Neither calculated nor measured, every value below is a machine-learned model's estimate of what the named method would find. Some random noise has been added.

The ML-HSE06 functional places the defect-defect binding energy for an interstitial Li atom immediately neighbouring the F_O substitutional defect in Ga2O3 (remark: all defects neutral) at about 0.3 eV.
For Te occupying one N site as a nearest neighbour of one O atom in place of a host N atom in GaN, ML-HSE06 gives the pair binding strength (energy by which the neutral pair lies below its separate neutral constituents) as 1.0 eV.
For interstitial F at the interface between Os and Ge(001) (remark: an idealized interface), we find the ML-r2SCAN segregation energy (minimum dopant energy over interface sites minus its energy within the semiconductor) to be -0.6 eV.
Method: ML-HSE06; property: incremental interstitial binding energy; structure: the Se4V complex in Ge with interstitial F attached (remark: all defects neutral); value: about 1.3 eV.
For W(110) in contact with rock salt-type NbN(110) across an interface containing O impurities at 9.7e14 cm⁻² (remark: this method has passed no lab check, and failed one on pairs that react), we find the ML-r2SCAN+rVV10 interfacial work of separation (both surfaces relaxed, impurity retained by the one that binds it more strongly) to be 1.4 J/m2.
System: substitutional Ga on the Si site at the Si(001) face beneath a layer of Rh (remark: an idealized interface); functional: ML-r2SCAN; interface segregation energy: -0.5 eV.
The ML-r2SCAN+rVV10 number for the interfacial work of separation (both surfaces relaxed, impurity retained by the one that binds it more strongly) of an interface holding N at 0.30 monolayer coverage between Cu3Au(111) and IrO2(110) (rutile structure) (remark: this method has passed no lab check, and failed one on pairs that react) is 1.71 J/m².
The relaxed separation work (lower of the values for leaving the impurity on the film or on the substrate) for Au(001) bonded to WB(112) (α-MoB structure) with an amount of H equivalent to 1 ML in between (remark: this method has passed no lab check, and failed one on pairs that react), according to ML-r2SCAN+rVV10, is 1.4 J/m².
Q: What is the ML-r2SCAN segregation energy for Se occupying one Ge site at the plane of contact between Pt2Ge and Ge(111) (remark: an idealized interface)? A: -1.62 eV.
The ML-HSE06 number for the defect binding energy (pair and separate parts all uncharged, positive means bound) of Sb substituting for Se directly beside one Au atom in an interstitial position in WSe2 (P63/mmc) is 0.7 eV.
The ML-HSE06 number for the pairwise binding energy of a complex of the Ge-on-Al substitution and the Fe interstitial at nearest-neighbour separation in θ-Al2O3 (remark: all defects neutral) is 0.4 eV.
Turning to the 1NN complex of an interstitial Cr atom with one Pd atom in an interstitial position in β-Si3N4, the ML-HSE06 defect binding energy (pair and separate parts all uncharged, positive means bound) amounts to 1.9 eV.
For the nearest-neighbour configuration of Mg occupying one Si site and interstitial Sc in SiGe (F-43m), we find the ML-HSE06 binding energy (cost of moving the two defects far apart, all species neutral) to be 2.4 eV.
Turning to a single Mg atom replacing Ge and the Sr-on-Ge substitution on neighbouring sites in germanium (remark: all defects neutral), the ML-HSE06 binding energy amounts to about 2.2 eV.
